These calculated values have been blurred a little, so none is exact.

Turning to substitutional B on Ge or Si sites at the Si0.5Ge0.5/Ge(001) interface (sheet concentration of 1.55×10¹⁴ atoms/cm²) (remark: the alloy is an ordered stand-in), the approximate HSE energy for Si-site substitution in the Si0.5Ge0.5 interior with respect to the main interfacial site amounts to about 0.1 eV.
In approximate r²SCAN+rVV10 with HSE06 band edges, the conduction band offset (Zn2SnO4 relative to CaSe) associated with Imma Zn2SnO4(010) [spinel (110)] on Fm-3m CaSe(100) is -1.64 eV.
The approximate HSE number for the metastable charge-state transition level (−/2−) under the CBM of the yttrium-fluorine pair (Y(Ge)–F(O)) in alpha-quartz GeO2 is 0.72 eV.
Question: For the boron-boron pair (B(C)–B(C)) in 4H-SiC, what is the charge-state transition level (+/0) referenced to the VBM in approximate HSE? Answer: about 0.07 eV.
For the ΔEm for 3D migration for N migration by the interstitial mechanism in BAs (F-43m, zinc-blende, charge +1), the approximate r²SCAN value is 1.5 eV.
The approximate HSE result for the pair binding energy for EF at midgap (positive if bound) of the tellurium-beryllium pair (Te(As)–Be(Ga)) in CuAu-I ordered InGaAs2 (ordered mixed crystal) is 0.7 eV.
Approximate PBE0 charge-state transition level (+/0) referenced to the VBM for the indium-fluorine pair (In(Hf)–F(O)) in monoclinic HfO2 (P21/c, No. 14): 0.71 eV.
Density functional theory with approximate r²SCAN (VASP, relaxed) puts the bulk-to-site segregation energy for B_Ge on the film side of the a-Ti0.33(Si,Ge)0.67/Si0.5Ge0.5 interface (site 9, coordinated by 7 Ti and 1 Si, sample 2) at 0.13 eV.
